1. Hf7MnGe4B2Mo in P4/m, (210)-oriented surface: ML-r2SCAN work function 4.05 eV
2. Mn4Ta2O9 in P-3c1, Mn_O: ML-r2SCAN with HSE06 band edges (remark: further charges may be stable) transition level above valence band (0/-1) 2.77 eV
3. Na2CoO2 in Immm, Cu_i: ML-r2SCAN with HSE06 band edges (remark: further charges may be stable) transition level above valence band (+1/0) 2.27 eV
4. AuY4As3 in P2/c: ML-r2SCAN plasma frequency 2.07 eV
5. Y2LaCu2 in P4/mbm: ML-r2SCAN predicted band gap 0.00 eV
6. ScHf2 in P6/mmm, (10-12)-oriented surface: ML-r2SCAN work function 3.43 eV
7. Mo(O2)F4 in P-1: ML-r2SCAN+rVV10 mean electron mass 14.7 m_e
8. Cu4H19C25N8Cl6O5 in P21/c: ML-HSE06 electronic permittivity 3.03
9. La3Si2As4 in C2/c, Ge_As: ML-r2SCAN+rVV10 with HSE06 band edges (remark: further charges may be stable) transition level above valence band (0/-1) 0.40 eV
10. FeGa2Al in P-421m, interstitial Fe, in the growth that favours it most: ML-r2SCAN+rVV10 with HSE06 band edges (remark: further charges may be stable) formation energy with Fermi level in mid gap 1.96 eV
11. K2Pb3Br8 in C2/m: ML-r2SCAN+rVV10 mean electron mass 0.66 m_e
12. Hf2PdAg3 in P4mm, (001)-oriented surface: ML-r2SCAN surface energy 1.54 J/m2
13. amorphous Sn0.11As0.16Te0.48Se0.25: an ML model of a learned potential density 5.24 g/cm³
14. C6H6AgN3O4 in P21/c, (010)-oriented surface, from the bulk band edges: ML-r2SCAN+rVV10 ionization energy 5.59 eV
15. BaZn2SnTeS3 in P1, Ba vacancy: ML-DD-RSH-CAM (remark: further charges may be stable) transition level above valence band (0/-1) 0.34 eV
16. amorphous Si0.58La0.36Nb0.06O1.85: ML-r2SCAN+rVV10 (remark: a learned potential made the glass) density 4.16 g/cm³